Machine-learning estimates, not calculations

When the +1 state of Si-site Ta with an adjacent Si vacancy in SiC in P63mc (4H) is calculated with ML-predicted HSE06, the migration barrier is 6.15 eV.

We ran surrogate HSE06 on C on In's site next to interstitial H in bixbyite In2O3 and found that its pair binding energy at total charge 0 is 1.32 eV.